## Al0.0625Ga0.9375As0.4375Sb0.5625/Al0.75Ga0.25As0.5625Sb0.4375 interface grown on GaSb(110)
ML-HSE06 + SOC results
estimated band gap of the first layer: 0.314 eV

## Mn2H25C15NO11 (C2, No. 5)
ML-r2SCAN+rVV10 shifted to the HSE06 gap results
real part of the complex refractive index at 589 nm: 1.62